Machine-learning estimates, not calculations

ThTe (110) [Pm3̄m] on a MgCl₂ (0001) [P3̄m1] substrate by surrogate r2SCAN+rVV10 (remark: this method failed a lab check: work of separation) -> work of separation 0.3 J/m²
W (100) [Pm3̄n] on a FeCo (110) [Pm3̄m] substrate by surrogate r2SCAN+rVV10 -> work of separation 5.3 J/m²
Cu (100) [Fm3̄m] on a NaErS₂ (0001) [R3̄m] substrate by surrogate r2SCAN+rVV10 (remark: this method failed a lab check: work of separation) -> work of separation 0.4 J/m²
Fe₂B (001) [I4/mcm] on a RbBr (100) [Fm3̄m] substrate by surrogate r2SCAN+rVV10 (remark: this method failed a lab check: work of separation) -> work of separation 0.1 J/m²
Nb₃Sn (110) [Pm3̄n] on a HgCdTe₂ (100) [P4̄m2] [zincblende (110)] substrate by surrogate r2SCAN+rVV10 (remark: this method failed a lab check: work of separation) -> work of separation 2.5 J/m²
Ni₃B (001) [Pnma] on a V₃Sb (110) [Pm3̄n] substrate by surrogate r2SCAN+rVV10 -> work of separation 5.7 J/m²
Zr (101̄1) [P6₃/mmc] on a BaPdS₂ (110) [Cmcm] substrate by surrogate r2SCAN+rVV10 (remark: this method failed a lab check: work of separation) -> work of separation 3.2 J/m²
Pnma PtGe(101) on P63/mmc MnSb(10-10) by surrogate r2SCAN+rVV10 -> work of separation 1.7 J/m²
IrO₂ (110) [P4₂/mnm] on a MgTe₂ (100) [Pa3̄] substrate by surrogate r2SCAN+rVV10 (remark: this method failed a lab check: work of separation) -> work of separation 1.3 J/m²
P63/mmc AuSn(0001) on R-3m Sb(0001) by surrogate r2SCAN+rVV10 -> work of separation 1.2 J/m²
CrB₄ (100) [Pnnm] on an ErSb (100) [Fm3̄m] substrate by surrogate r2SCAN+rVV10 -> work of separation 2.6 J/m²
IrO₂ (101) [P4₂/mnm] on a W (100) [Im3̄m] substrate by surrogate r2SCAN+rVV10 -> work of separation 5.3 J/m²
MoC (101̄1) with a W (110) overlayer by surrogate r2SCAN+rVV10 (remark: this method has passed no lab check, and failed one on pairs that react) -> work of separation 4.8 J/m²
BeTe (111)A [F4̄3m] on a Mg₂Si (111) [Fm3̄m] substrate by surrogate r2SCAN+rVV10 -> work of separation 0.9 J/m²
Cu (111) [Fm3̄m] on a CdSe (110) [F4̄3m] substrate by surrogate r2SCAN+rVV10 (remark: this method failed a lab check: work of separation) -> work of separation 1.2 J/m²
Bi₂Al₄O₉ (100) [Pbam] on a LaFeO₃ (100) [Pnma] substrate by surrogate r2SCAN+rVV10 -> work of separation 0.8 J/m²
P63/mmc RhTe(10-10) on Pnma ZrPtGe(001) by surrogate r2SCAN+rVV10 -> work of separation 1.5 J/m²
Al (100) [Fm3̄m] on a KCl (100) [Fm3̄m] substrate by surrogate r2SCAN+rVV10 (remark: this method failed a lab check: work of separation) -> work of separation 0.2 J/m²
AgMg(110) on VC(110) (rock salt structure) by surrogate r2SCAN+rVV10 (remark: this method has passed no lab check, and failed one on pairs that react) -> work of separation 2.9 J/m²
MoO₂ (101̄) [P2₁/c] on a Sr₄As₂O (101) [I4/mmm] substrate by surrogate r2SCAN+rVV10 (remark: this method failed a lab check: work of separation) -> work of separation 1.1 J/m²
CuSe₂ (010) [Pnnm] on a WC (101̄0) [P6̄m2] substrate by surrogate r2SCAN+rVV10 -> work of separation 1.4 J/m²
Sn-terminated Ti₂SnC (0001) with an AgMg (110) overlayer by surrogate r2SCAN+rVV10 (remark: this method has passed no lab check, and failed one on pairs that react) -> work of separation 1.8 J/m²
Ti₆O (0001) [P3̄1c] on a Ru (0001) [P6₃/mmc] substrate by surrogate r2SCAN+rVV10 -> work of separation 5.8 J/m²
ZrN (100) [Fm3̄m] on a MoGe₂ (101) [Pnma] substrate by surrogate r2SCAN+rVV10 -> work of separation 2.4 J/m²